Estimates for ideal, clean interfaces

crystal	theory	remark	work of separation [J/m^2]
tetragonal ZrS(001)/tetragonal In2S3(001)	ML-predicted r2SCAN+rVV10	this method failed a lab check: work of separation	0.47
hexagonal Nb2GaC(0001)/cubic SrZrO3(100)	ML-predicted r2SCAN+rVV10	this method failed a lab check: work of separation	1.82
trigonal Ti3O(0001)/tetragonal HgI2(001)	ML-predicted r2SCAN+rVV10	this method failed a lab check: work of separation	2.46
cubic TiN(100)/cubic NdSe(100)	ML-predicted r2SCAN+rVV10	-	1.19
monoclinic Nb2O5(100)/hexagonal BaAgSb(0001)	ML-predicted r2SCAN+rVV10	-	0.77
cubic V3Ge(111)/orthorhombic RuSb2(010)	ML-predicted r2SCAN+rVV10	this method failed a lab check: work of separation	3.14
HfSi(111) with a Cu(001) overlayer	ML-predicted r2SCAN+rVV10	this method has passed no lab check, and failed one on pairs that react	3.01
tetragonal NbPd3(112)/tetragonal Sn(100)	ML-predicted r2SCAN+rVV10	-	2.62
Pnma Cr3C(011) on P63/mmc V2GaC(0001)	ML-predicted r2SCAN+rVV10	-	5.58
orthorhombic CaZrO3(010)/tetragonal Ga2AsP(100) [zincblende (110)]	ML-predicted r2SCAN+rVV10	-	1.11
hexagonal Hf(10-11)/hexagonal Ti5Si3(10-11)	ML-predicted r2SCAN+rVV10	-	3.82
orthorhombic Cu3Ge(001)/orthorhombic MoGe2(100)	ML-predicted r2SCAN+rVV10	-	2.42
W(111) [Pm-3n]/cubic K2PtCl6(111)	ML-predicted r2SCAN+rVV10	this method failed a lab check: work of separation	1.98
tetragonal Nb4O5(201)/rhombohedral KDyS2(0001)	ML-predicted r2SCAN+rVV10	this method failed a lab check: work of separation	0.38
hexagonal MoN(11-20)/cubic LaPt2(111)	ML-predicted r2SCAN+rVV10	-	3.39
hexagonal Ti2GaC(0001)/rhombohedral Bi2GeTe4(0001)	ML-predicted r2SCAN+rVV10	this method failed a lab check: work of separation	2.28
cubic CuS2(110)/tetragonal BaTiO3(110)	ML-predicted r2SCAN+rVV10	this method failed a lab check: work of separation	1.04
tetragonal CoPt(001)/cubic TbTe(100)	ML-predicted r2SCAN+rVV10	-	2.73
cubic LaH2(111)/tetragonal MoSi2(110)	ML-predicted r2SCAN+rVV10	-	2.21
I-42d AgAlTe2(101) on I41/a ZrGeO4(112)	ML-predicted r2SCAN+rVV10	-	0.94
cubic TiW(100) [bcc (100)]/cubic AlSb(110)	ML-predicted r2SCAN+rVV10	this method failed a lab check: work of separation	2.72
rhombohedral Pt2Te3(0001)/orthorhombic Mo2C(101)	ML-predicted r2SCAN+rVV10	-	2.02
hexagonal WC(10-10)/monoclinic XeF4(10-2)	ML-predicted r2SCAN+rVV10	this method failed a lab check: work of separation	0.93
Pm-3m ScAl3(100) on Fm-3m ZrC(100)	ML-predicted r2SCAN+rVV10	-	2.44